Estimated by a model fitted to DFT

ML-r2SCAN+rVV10 run on Ir(001) on MgF2(100) (rutile structure) (remark: this method failed a lab check: a work of adhesion's change between two substrates) finished: work of separation = 0.53 J/m²
ML-r2SCAN+rVV10 run on Immm V3B4(001) on Pm-3m Ni3Ge(111) finished: work of separation = 4.33 J/m²
ML-r2SCAN+rVV10 run on Pm-3m ScPt3(111) on Pm-3m PbTiO3(110) (remark: this method failed a lab check: work of separation) finished: work of separation = 1.94 J/m²
ML-r2SCAN+rVV10 run on Ti5Te4(100)/Ta(100) interface finished: work of separation = 1.94 J/m²
ML-r2SCAN+rVV10 run on Fd-3m ZnAl2S4(111) on R-3m RbDyO2(0001) finished: work of separation = 0.82 J/m²
ML-r2SCAN+rVV10 run on BaAg2(011)/SrZnO2(001) interface (remark: this method failed a lab check: work of separation) finished: work of separation = 1.41 J/m²
ML-r2SCAN+rVV10 run on V6Si5(011)/rhombohedral Ga2O3(10-11) interface (remark: this method failed a lab check: work of separation) finished: work of separation = 2.33 J/m²
ML-r2SCAN+rVV10 run on Co2FeAl(110)/Ga2AsP(112) [zincblende (110)] interface (remark: this method failed a lab check: work of separation) finished: work of separation = 2.34 J/m²
ML-r2SCAN+rVV10 run on NbRu(110)/MgB9N(10-11) interface (remark: this method failed a lab check: work of separation) finished: work of separation = 4.54 J/m²
ML-r2SCAN+rVV10 run on ZnV2O6(001)/cubic HfO2(111) interface finished: work of separation = 0.94 J/m²
ML-r2SCAN+rVV10 run on BaMgF4(010)/CsF(100) interface finished: work of separation = 0.47 J/m²
ML-r2SCAN+rVV10 run on Pbcn W2C(101) on Im-3m Fe(111) finished: work of separation = 4.8 J/m²
ML-r2SCAN+rVV10 run on Ti3AlC2(0001)/ScPd3(110) interface finished: work of separation = 4.37 J/m²
ML-r2SCAN+rVV10 run on Cmcm YGe3(001) on P3121 BaZnO2(0001) (remark: this method failed a lab check: work of separation) finished: work of separation = 1.14 J/m²
ML-r2SCAN+rVV10 run on Fm-3m ScSb(100) on F-43m AlSb(110) (remark: this method failed a lab check: work of separation) finished: work of separation = 0.83 J/m²
ML-r2SCAN+rVV10 run on Co2FeSi(100)/ZnGa2Te4(100) interface (remark: this method failed a lab check: work of separation) finished: work of separation = 1.63 J/m²
ML-r2SCAN+rVV10 run on P213 PdGa(111) on I41/a HfGeO4(112) (remark: this method failed a lab check: work of separation) finished: work of separation = 1.58 J/m²
ML-r2SCAN+rVV10 run on LuIr2(111)/V2AlC(0001) interface finished: work of separation = 5.38 J/m²
ML-r2SCAN+rVV10 run on WSi2(110)/NiB(110) interface finished: work of separation = 4.08 J/m²
ML-r2SCAN+rVV10 run on P6422 TaSi2(10-11) on P63/mmc Tm(0001) finished: work of separation = 3.47 J/m²
ML-r2SCAN+rVV10 run on YB2(11-20)/Ir3Si4(100) interface finished: work of separation = 3.71 J/m²
ML-r2SCAN+rVV10 run on I4/mmm Ca4As2O(001) on I4/mmm Rb2CaH4(001) finished: work of separation = 0.7 J/m²
ML-r2SCAN+rVV10 run on PrB6(111)/SrHg(111) interface finished: work of separation = 1.57 J/m²
ML-r2SCAN+rVV10 run on Fd-3m LaRh2(111) on P3121 IrGe4(0001) finished: work of separation = 3.3 J/m²